Estimated by a model fitted to DFT

ML-predicted r2SCAN+rVV10 gives I4/mmm Sr4P2O(101) on P-3m1 CaMg2Bi2(10-11) a work of separation of 1.25 J/m². ML-predicted r2SCAN+rVV10 gives Pd(111) on B-ended TiB2(0001) (aluminium diboride structure) (remark: this method has passed no lab check, and failed one on pairs that react) a work of separation of 4.5 J/m².